Estimates, from a fitted model

For each compound: ML-estimated atomic volume [Å³]; ML-estimated characteristic Debye temperature [K]; ML-estimated Young's modulus [gigapascals]; ML-estimated total thermal conductivity [W/m·K]
Ba₂HoNbCe₀.₀₁₆₉Nd₀.₀₀₁₁O₆.₀₃₆, 15.03, 437, 210, 2.9
Rb₂HfBr₂Cl₄, 30.8, 151, 21, 0.68
Ta3ScS9, 20.9, 265, 74, 2.3
RbBaAlF6, 15.44, 306, 58, 1.6
Y₄Ga₆FeGe₆, 18.69, 308, 110, 12
Ba₂AuSc₀.₈₅Fe₀.₁₅O₄, 17.31, 289, 100, 2.1
Zn₂SeBr₂O₃, 20.7, 201, 33, 1.4
Cs1.92Mn0.08TeO3, 25.1, 163, 27, 0.8
Be4Cd4B2As4O21, 11.36, 449, 120, 2.7
RhBa2F7, 15.47, 264, 57, 1.4
NaVP₂H₂O₉, 11.11, 443, 67, 2.1
Li₂Co₂B₁₂O₂₁, 8.92, 727, 160, 4.9
Cs1.92Tl0.08As2PdSe6, 31.1, 136, 20, 0.70
Zn₃V₂P₆H₆O₂₄, 10.53, 474, 100, 2.3
KY(Se₂O₅)₂, 16.11, 254, 41, 1.3
KTe₈Cr₅, 26.1, 195, 53, 1.3
V8Sn41 (R-3), 23.7, 209, 80, 9
Si₂Pt, 15.51, 361, 190, 30
CsK₂ScAs₂O₈ (P2₁/c, monoclinic), 16.22, 355, 73, 1.6
Er15S22, 23.2, 277, 90, 2.6
Al₀.₂₈In₀.₇₂As, 26.2, 271, 79, 6.8
NaPd₄Au₂, 16.41, 237, 120, 51
Y₀.₇Tm₀.₃Ga₃, 19.10, 277, 100, 29
Cs4Ge2Au7 (R-3m), 29.5, 114, 30, 10
Cu₀.₉₃Cd₂.₁₅In₀.₉₃Se₃.₃O₀.₇, 24.0, 195, 49, 1.6
Nd(ZnSn)₂, 22.7, 239, 72, 22
Na₀.₈Tl₀.₂InP₂Se₇, 26.8, 166, 26, 0.8
CsZn₁₃, 17.68, 300, 100, 32
Rb₂GeBr₄F₂, 28.5, 137, 16, 0.56
YRu5, 16.26, 350, 230, 23
LiAl₂AgS₄, 20.4, 331, 60, 1.6
Li6NClO5, 10.97, 474, 56, 1.9